Output of a DFT surrogate for possibly hypothetical materials.

[ML-r2SCAN+rVV10 with HSE06 band edges] GeSe (space group Pnma), Sb on Se's site (remark: further charges may be stable): (0/-) acceptor level above the valence band = 0.29 eV
[ML-DFT-HSE06] kesterite SnZnAg2Te4, F dopant on a Te site (remark: further charges may be stable): (0/-) acceptor level above the valence band = 0.44 eV